Y$_4$Mg$_7$Sn$_6$ in P2/c by ML-r2SCAN -> resistivity times mean free path 42.2 ×10⁻¹⁶ Ω m²
BaAuAl$_2$Sn in I4mm by ML-r2SCAN -> resistivity times mean free path 22.6 ×10⁻¹⁶ Ω m²
As2Co2Nd in P4/nmm by ML-r2SCAN -> resistivity times mean free path 15.9 ×10⁻¹⁶ Ω m²
TmAl2Ag in Fm-3m by ML-r2SCAN -> resistivity times mean free path 20.9 ×10⁻¹⁶ Ω m²
BaN in I4mm by ML-r2SCAN+rVV10 -> resistivity times mean free path 37.1 ×10⁻¹⁶ Ω m²
LaPd5Si3 in Cmcm by ML-r2SCAN -> resistivity times mean free path 22.6 ×10⁻¹⁶ Ω m²
ScZn$_2$Be$_2$ in P4/nmm by ML-r2SCAN -> resistivity times mean free path 10.2 ×10⁻¹⁶ Ω m²
Ce$_3$Mg$_2$Cd$_4$Te$_6$ in Fddd by ML-r2SCAN -> resistivity times mean free path 119 ×10⁻¹⁶ Ω m²
La$_3$N$_5$ in P4/mmm by ML-r2SCAN -> resistivity times mean free path 25.3 ×10⁻¹⁶ Ω m²
WTaFeB$_2$ in Imm2 by ML-r2SCAN -> resistivity times mean free path 18.0 ×10⁻¹⁶ Ω m²
V$_{12}$RhTi$_3$ in Pmmm by ML-r2SCAN -> resistivity times mean free path 11.9 ×10⁻¹⁶ Ω m²
ScMoCr$_6$ in Pmm2 by ML-r2SCAN -> resistivity times mean free path 28.1 ×10⁻¹⁶ Ω m²
U$_2$PdNi$_4$As$_4$ in Pm by ML-r2SCAN -> resistivity times mean free path 37.5 ×10⁻¹⁶ Ω m²
CoP$_3$Pd$_4$RuC$_3$ in P$\bar{6}$m2 by ML-r2SCAN -> resistivity times mean free path 19.1 ×10⁻¹⁶ Ω m²
Fe$_2$Al$_3$ in P4/m by ML-r2SCAN -> resistivity times mean free path 30.9 ×10⁻¹⁶ Ω m²
In$_6$RuP$_2$Ag$_3$ in C2/m by ML-r2SCAN -> resistivity times mean free path 26.3 ×10⁻¹⁶ Ω m²
TaAg4Ga in F-43m by ML-r2SCAN -> resistivity times mean free path 19.0 ×10⁻¹⁶ Ω m²
Cr$_2$Co$_3$Pt$_{11}$Rh$_3$S in P4/mmm by ML-r2SCAN -> resistivity times mean free path 11.8 ×10⁻¹⁶ Ω m²
Y2Al3Ga in Pmm2 by ML-r2SCAN -> resistivity times mean free path 16.5 ×10⁻¹⁶ Ω m²
MoRu3Pt8Rh4 in P4/nmm by ML-r2SCAN -> resistivity times mean free path 7.4 ×10⁻¹⁶ Ω m²
Pd$_{13}$Be$_{11}$Al$_2$ in Cmmm by ML-r2SCAN -> resistivity times mean free path 11.1 ×10⁻¹⁶ Ω m²
Nb$_9$V$_3$CoSn$_3$ in P$\bar{3}$1m by ML-r2SCAN -> resistivity times mean free path 23.7 ×10⁻¹⁶ Ω m²
LaMg$_4$ZnIn$_2$ in R$\bar{3}$m by ML-r2SCAN -> resistivity times mean free path 22.7 ×10⁻¹⁶ Ω m²
CaRh6Ga4 in P-6m2 by ML-r2SCAN -> resistivity times mean free path 17.4 ×10⁻¹⁶ Ω m²
LaCu$_6$Au$_6$ in Immm by ML-r2SCAN -> resistivity times mean free path 16.2 ×10⁻¹⁶ Ω m²
Au$_5$CdSi in P4/mmm by ML-r2SCAN -> resistivity times mean free path 10.8 ×10⁻¹⁶ Ω m²
Pt$_4$Cu$_4$Au$_3$ in Immm by ML-r2SCAN -> resistivity times mean free path 11.5 ×10⁻¹⁶ Ω m²
RaSr$_3$Si$_4$W in F$\bar{4}$3m by ML-r2SCAN -> resistivity times mean free path 72 ×10⁻¹⁶ Ω m²
CaHf3Mg3H2N4 in P3m1 by ML-r2SCAN -> resistivity times mean free path 26.8 ×10⁻¹⁶ Ω m²
Sr$_3$Pd$_4$Sn$_2$ in C2/m by ML-r2SCAN -> resistivity times mean free path 21.0 ×10⁻¹⁶ Ω m²
NaNiSb$_2$ in Pnma by ML-r2SCAN -> resistivity times mean free path 27.5 ×10⁻¹⁶ Ω m²
LaCoAl$_2$ in Cmcm by ML-r2SCAN -> resistivity times mean free path 18.9 ×10⁻¹⁶ Ω m²